Machine-learning estimates, not calculations

When the (H_i + Li_Y) complex in C-type yttrium(III) oxide is calculated with ML-hybrid DFT (HSE06), the E_b (neutral defects, positive if bound) is 5.04 eV.

When the (v_In + Ga_In) complex in indium(III) phosphide is calculated with estimated hybrid DFT (HSE06), the E_b (neutral defects, positive if bound) is 0.1 eV.

We ran ML-hybrid DFT (HSE06) on the (Hf_Al + Ca_Al) complex in θ-aluminium oxide (C2/m) and found that its E_b (p-type limit, E_F = E_v, positive if bound) is -0.1 eV.

We ran surrogate hybrid DFT (HSE06) on the (Zn_Si + Al_Si) complex in silicon and found that its E_b (Al_Si^- + Zn_Si^0 → (Al_Si–Zn_Si)^-, positive if bound) is 0.89 eV.

When the (Ta_Ga + F_N) complex in gallium(III) nitride is calculated with ML-estimated hybrid DFT (HSE06), the E_b (F_N^0 + Ta_Ga^+ → (F_N–Ta_Ga)^+, positive if bound) is 0.82 eV.

When Lu on Si's site next to interstitial Cu in α-quartz SiO2 (P3221) is calculated with ML-predicted hybrid DFT (HSE06), the E_b (Lu_Si^- + Cu_i^+ → (Lu_Si–Cu_i)^0, positive if bound) is 1.58 eV.

We ran ML-predicted hybrid DFT (HSE06) on the (v_Ti + Cd_Sr) complex in tetragonal strontium titanium oxide (I4/mcm) and found that its E_b (Cd_Sr^0 + v_Ti^4- → (Cd_Sr–v_Ti)^4-, positive if bound) is 0.08 eV.

We ran estimated hybrid DFT (HSE06) on the (W_In + In_O) complex in bixbyite indium sesquioxide (Ia-3) and found that its E_b (In_O^- + W_In^3+ + e⁻ → (In_O–W_In)^+, positive if bound) is 2.71 eV.

When the (Zn_C + Sn_C) complex in diamond (carbon) is calculated with ML-predicted hybrid DFT (HSE06), the E_b (neutral defects, positive if bound) is 3.9 eV.

When the (N_i + N_O) complex in beta-gallia (C2/m) is calculated with ML-estimated hybrid DFT (HSE06), the E_b (N_O^- + N_i^- → (N_O–N_i)^2-, positive if bound) is -0.17 eV.

We ran ML-hybrid DFT (HSE06) on the vanadium interstitial paired with the H interstitial in aluminum nitride and found that its E_b (E_F = E_v + E_g/2, positive if bound) is 1.33 eV.

We ran ML-estimated hybrid DFT (HSE06) on the (Y_Ga + Sb_Ga) complex in CuAu-type InGaAs2 (ordered alloy) and found that its E_b (Sb_Ga^2+ + Y_Ga^0 → (Sb_Ga–Y_Ga)^2+, positive if bound) is -0.01 eV.